Mg2ZrIn (space group I4/mmm) by ML-r2SCAN => abs. cross section per particle volume (small sphere in water, 700–1350 nm) 5.63 μm²/μm³
Sn2Pt3Zn (space group Fmmm) by ML-r2SCAN => abs. cross section per particle volume (small sphere in water, 700–1350 nm) 4.61 μm²/μm³
Ba2Sc4Ge5 (space group Immm) by ML-r2SCAN => abs. cross section per particle volume (small sphere in water, 700–1350 nm) 4.92 μm²/μm³
KCa2Ni2Ru4Si2P4 (space group I4/mmm) by ML-r2SCAN => abs. cross section per particle volume (small sphere in water, 700–1350 nm) 6.59 μm²/μm³
La4MnCu4Sn6Pd9 (space group C2/m) by ML-r2SCAN => abs. cross section per particle volume (small sphere in water, 700–1350 nm) 6.01 μm²/μm³
Sr3Pt4Cd8 (space group Fm-3m) by ML-r2SCAN => abs. cross section per particle volume (small sphere in water, 700–1350 nm) 5.31 μm²/μm³
ReMg2Ru (space group F-43m) by ML-r2SCAN => abs. cross section per particle volume (small sphere in water, 700–1350 nm) 3.66 μm²/μm³
Mg5Si (space group Cm) by ML-r2SCAN => abs. cross section per particle volume (small sphere in water, 700–1350 nm) 2.17 μm²/μm³
Pd3Bi12Au (space group P4/mmm) by ML-r2SCAN => abs. cross section per particle volume (small sphere in water, 700–1350 nm) 2.68 μm²/μm³
Hf6NiGaSb (space group P-6) by ML-r2SCAN => abs. cross section per particle volume (small sphere in water, 700–1350 nm) 4.98 μm²/μm³
Zr12Ga32Cu7Ni7 (space group Pm) by ML-r2SCAN => abs. cross section per particle volume (small sphere in water, 700–1350 nm) 3.90 μm²/μm³
BaCa3Ti4 (space group P-62m) by ML-r2SCAN+rVV10 => abs. cross section per particle volume (small sphere in water, 700–1350 nm) 5.95 μm²/μm³
Sc6IrP2 (space group P-62m) by ML-r2SCAN => abs. cross section per particle volume (small sphere in water, 700–1350 nm) 6.06 μm²/μm³
YHf4MgCu4Re2 (space group Fm-3m) by ML-r2SCAN => abs. cross section per particle volume (small sphere in water, 700–1350 nm) 5.52 μm²/μm³
Ta12Pt3Bi (space group Pmmm) by ML-r2SCAN => abs. cross section per particle volume (small sphere in water, 700–1350 nm) 3.12 μm²/μm³
Ba2Sr2Mg3Sn2 (space group Cmmm) by ML-r2SCAN => abs. cross section per particle volume (small sphere in water, 700–1350 nm) 6.04 μm²/μm³